Approximate values: calculated results with some random noise added.

The predicted binding energy (> 0 is attractive) for neutral pair from neutral constituents for In on Sn's site next to Zn on Sn's site in rutile SnO2 (P42/mnm) (remark: the host may rearrange around In_Sn–Zn_Sn(0)), using approximate hybrid DFT (HSE06), is 1.31 eV.
Checked the approximate DFT (r2SCAN) peak energy of the highest guest-atom jump for migration of the Ti_Hf–V_Hf pair in monoclinic HfO₂ (P2₁/c, q=-4) and got 2.90 eV.
Q: What is the approximate hybrid DFT (HSE06) energy to move the dopant from the silicon interior to the Si₀.₇₅Ge₀.₂₅ interior for the Si₀.₇₅Ge₀.₂₅/Si(001) heterostructure with an interfacial Ge or Si atom replaced by Bi (1.69×10¹⁴ atoms/cm²) (remark: the alloy is an ordered stand-in)? A: 0.0 eV.
If you need the valence band offset E_v(PtTe₂) − E_v(WTe₂) for WTe2 on PtTe2 (remark: this method failed a lab check: barrier for holes), approximate r2SCAN+rVV10 with HSE06 band edges gives about 0.3 eV.
Approximate DFT (r2SCAN) migration barrier for 3D diffusion for interstitial Cr (Crᵢ) diffusion in zincblende ZnSe (F4̄3m, q=+1, unpaired electrons: 5): about 0.2 eV.
The value we adopt for the approximate hybrid DFT (HSE06) partition energy E_part (in In₀.₅Al₀.₅As − in InP) of Si in place of Al or In at the interface of In0.5Al0.5As on InP(001) (1.43×10¹⁴ per cm²) is 0.17 eV.
Within approximate hybrid DFT (HSE06), the conduction band offset E_c(In₀.₂₅Ga₀.₇₅As) − E_c(GaAs) for the interface of In0.25Ga0.75As on GaAs(001) comes to about -0.4 eV.
We report the approximate PBE0 double acceptor level (1−/2−) above E_v for Si on Hf's site next to a vacancy of O in monoclinic HfO2 (P21/c) as 5.6 eV.
